A fitted model's guesses for known or invented materials (not calculations):

Calculations on As3Si2Sn in C2/m, no. 12 with ML-G0W0 with spin-orbit coupling yield an estimated band gap of 1.31 eV.
Calculations on amorphous Mn45Co22B21P12 alloy with ML-r2SCAN (remark: a learned potential made the glass) yield a formation energy of -0.15 eV/atom.
With ML-r2SCAN, quasi-harmonic to first order, we obtain for CoMoSi in Pnma, no. 62 a mean linear thermal expansion at 300 K by r2SCAN of 6.7 10⁻⁶/K.
Calculations on CaO15P4RbTiYb in P-1, no. 2 with ML-HSE06 yield an electronic permittivity of 2.70.